Rough figures, taken from calculations and perturbed at random

## polar orthorhombic HfO2, Mg on Hf's site next to Sr on Hf's site
approximate HSE06 results
binding energy (positive if they attract) (Fermi level at mid-gap): -0.61 eV